Estimates, from a fitted model

For each compound: ML-estimated Young's modulus [GPa]; ML-estimated melting temperature [kelvins]; ML-estimated thermal conductivity [W/m·K]
HfRuSb, 150, 2000, 10.4
HfTiWC₃, 480, 3100, 16.9
Li₂CdGeSe₄, 39, 1000, 2.06
Tm₂MgGe₂, 140, 1900, 16.2
Li₃Ho₂Ga₃WS₁₂, 55, 1200, 1.42
HfCoS, 240, 2000, 8.4
TiPb₃O₈ (P4₂/nmc), 140, 1400, 4.93
ZnAl4P4S, 120, 2100, 13.2
Ta0.01Zr0.99C, 400, 3800, 36.5
ZrTiMo₄N₄, 350, 2100, 18.5
Ti₂.₇₀₈Al₁.₂₃₂Si₀.₀₅₁Ge₀.₀₀₉, 160, 1800, 7.6
Gd₂TaVO₈, 150, 2000, 4.90
Co₅Pd₈, 190, 1600, 79
Cu₃Mg (Pmmn), 100, 1100, 190
Sc₅Ni₁₉P₁₂, 220, 1600, 8.8
V₄Ti₆P₇N₃, 280, 1900, 5.6
InAg₅, 74, 1000, 145
TiHf₄GaN₄, 310, 2600, 10.5
MgAl3, 73, 970, 148
Y₅Mg₅Al₁₂Co₄Ge₆, 150, 1400, 13.0
C5N3ORb11, 17, 730, 0.80
Er2Ho2Lu2C6O21, 130, 1600, 2.13
Zr₀.₁₂Ta₀.₈₈C₀.₉₄, 512, 3800, 36.0
ScV3C2, 270, 2300, 31.6